Machine-learning estimates for materials that may not exist:

We ran ML-r²SCAN on W5Si3 on GaSb(110) and found that its interface energy is 1.47 J/m^2. When the ZnO(000-1)–MnSb interface is calculated with ML-r²SCAN, the interface energy is 1.32 J/m^2. We ran ML-r²SCAN on BaSi on 6H-SiC(0001) and found that its interface energy is 1.84 J/m^2. We ran ML-r²SCAN on Ti4P3 on Ga2AsP(110) and found that its interface energy is 1.03 J/m^2. We ran ML-r²SCAN on the GaAs(110)–Sc3RuC4 interface and found that its interface energy is -0.18 J/m^2. When the AlGaN2(0001)–MoSi2 interface is calculated with ML-r²SCAN, the interface energy is 2.17 J/m^2. When the Si(110)–NbB2 interface is calculated with ML-r²SCAN, the interface energy is 1.15 J/m^2. We ran ML-r²SCAN on the Ge(110)–ScAg interface and found that its interface energy is -0.97 J/m^2.